Machine-learning estimates, not calculations

crystal; theory; remark; work of separation [J/m2]
Ca4P2O (001)/GdInO3 (10-10) interface; ML-estimated r2SCAN+rVV10; -; 1.98
Ni2Ge (101)/Sr3GaN3 (10-11) interface; ML-estimated r2SCAN+rVV10; this method failed a lab check: work of separation; 1.55
Ta5N6 (0001)/Ta4AlC3 (0001) interface; ML-estimated r2SCAN+rVV10; -; 2.64
Ga(010) on ZnF2(100) (rutile structure); ML-estimated r2SCAN+rVV10; this method has passed no lab check, and failed one on pairs that react; 1.05
InN (10-10)/orthorhombic SrZrO3 (010) interface; ML-estimated r2SCAN+rVV10; -; 1.3
NbB (010)/CoB (001) interface; ML-estimated r2SCAN+rVV10; -; 5.03
Cmcm TiSi2(010) on Fm-3m Cs2ZrCl6(110); ML-estimated r2SCAN+rVV10; this method failed a lab check: work of separation; 0.48
ZrRu (111)/TlI (001) interface; ML-estimated r2SCAN+rVV10; this method failed a lab check: work of separation; 1.63
R-3m CuAlO2(01-12) on C2/c NdB3O6(10-1); ML-estimated r2SCAN+rVV10; -; 0.89
Co2MnAl (110)/ZnSe (110) interface; ML-estimated r2SCAN+rVV10; this method failed a lab check: work of separation; 1.5
TiRe (110)/LaCrO3 (100) interface; ML-estimated r2SCAN+rVV10; this method failed a lab check: work of separation; 3.23
TaSi2 (0001)/InAs (111)A interface; ML-estimated r2SCAN+rVV10; this method failed a lab check: work of separation; 1.7
RuAl (111)/NbGe2 (10-11) interface; ML-estimated r2SCAN+rVV10; -; 4.71
LuMg (111)/TbVO4 (110) interface; ML-estimated r2SCAN+rVV10; this method failed a lab check: work of separation; 2.31
LaMg2 (110)/Sn (100) interface; ML-estimated r2SCAN+rVV10; -; 2.06
PtSb (10-10)/BiInO3 (100) interface; ML-estimated r2SCAN+rVV10; this method failed a lab check: work of separation; 0.66
Rh (110)/Sc2Si2O7 (110) interface; ML-estimated r2SCAN+rVV10; this method failed a lab check: work of separation; 1.29
V2C (010)/Ni2In3 (01-11) interface; ML-estimated r2SCAN+rVV10; -; 2.87
YPt2 (100)/PtSb (10-10) interface; ML-estimated r2SCAN+rVV10; -; 2.47
V3S (101)/Na3Sb (10-10) interface; ML-estimated r2SCAN+rVV10; this method failed a lab check: work of separation; 1.13
Pbam Bi2Al4O9(100) on P21/c LaTaO4(100); ML-estimated r2SCAN+rVV10; -; 0.89
TaAs2 (20-1)/SrGa2Te4 (110) interface; ML-estimated r2SCAN+rVV10; this method failed a lab check: work of separation; 0.78
NiAl (110) on an Al-ended AlB2 (0001) substrate; ML-estimated r2SCAN+rVV10; this method has passed no lab check, and failed one on pairs that react; 2.87
P63/mmc CuS(0001) on Pm-3n V3Ge(111); ML-estimated r2SCAN+rVV10; -; 4.29